crystal  space group  case  functional  remark  result
Al₉Ge₈Pt₃  P1̄, No. 2  -  ML-r2SCAN  -  estimated energy gap 0.00 eV
LaRhFe₂O₆  P2₁/c, No. 14  -  ML-r2SCAN+U  -  shear modulus μ 71 GPa
Li₂ZrN₂ (lithium zirconium nitride)  I4₁/acd, No. 142  neutral N-site vacancy (V_N), N-rich  ML-r2SCAN  -  ΔEf 4.02 eV
Fe2P-type Pd₂Si(112̄1)/Pd(001) interface  -  -  ML-r2SCAN+rVV10  this method failed a lab check  interface separation energy 3.72 J/m2